Values estimated by a neural network for possibly hypothetical materials

Task: estimate the ML-r2SCAN+rVV10 with HSE06 band edges result for the CeO<sub>2</sub> (111) (fluorite structure)–Re (0001) interface.
Answer: Schottky barrier Φ<sub>n</sub> 0.8 eV

Q: What does ML-HSE06 with spin–orbit coupling give for Al0.8125Ga0.1875As0.25Sb0.75/InAs0.5625P0.1875Sb0.25 on InP0.875Sb0.125(001) (remark: this method failed a lab check)?
A: The valence band step from the second layer to the first layer is -0.1 eV.

Task: estimate the ML-r2SCAN+rVV10 result for the CuZr<sub>5</sub>Sb<sub>3</sub> (11-20) surface (space group P6<sub>3</sub>/mcm).
Answer: electron work function 4.0 eV

Task: estimate the ML-r2SCAN+rVV10 result for Al3Sc(111) on NiSi(011) (MnP structure) (remark: this method failed a lab check).
Answer: ideal work of separation 2.6 J/m^2

Task: estimate the ML-DFT-HSE06 result for Sr2Ca2Ti3O10 (space group Pc).
Answer: estimated VBM–CBM gap 3.7 eV

Task: estimate the ML-r2SCAN+rVV10 result for Zn<sub>4</sub>SrSe<sub>5</sub> (space group P2<sub>1</sub>3).
Answer: CBM effective mass 0.17 mₑ

Task: estimate the ML-r2SCAN+rVV10 result for Sb3P3Pd2Pt3S19 (space group Amm2).
Answer: ΔH<sub>f</sub> -0.3 eV per atom

Task: estimate the ML-DFT-r2SCAN result for amorphous 37.9In<sub>2</sub>O<sub>3</sub>·33.1HfO<sub>2</sub>·29CaO (remark: a learned potential made the glass).
Answer: static dielectric constant 16